These calculated values have been blurred a little, so none is exact

With approximate r2SCAN, we obtain for the interstitial Ru atom [+4] in tetragonal SrTiO3 (unpaired electrons: 2) (remark: The search reached its limit of time before it had tried every likely hop, so a lower path is likelier than usual; The test that the top is a first-order saddle didn't settle) a migration barrier (in all three dimensions) of 0.99 eV.
Calculations on F_O–V_O pair in the +3 charge state in rutile GeO2 with approximate r2SCAN (remark: The guest and the vacancy have formal charges of one sign, so they may repel, and be kept together only by the definition) yield a migration barrier (along [0 0 1]) of 1.71 eV.
With approximate r2SCAN, we obtain for interstitially diffusing Sn carrying total charge 0 in Al2O3 (corundum) (remark: In r2SCAN a form with the displaced host atom further from the guest, or the host further rearranged, lies up to 0.4 eV below the lowest compact form) a migration barrier (in all three dimensions) of 2.63 eV.
With approximate r2SCAN, we obtain for diffusing Ag interstitials carrying total charge +1 in germanium a migration barrier (in all three dimensions) of 1.1 eV.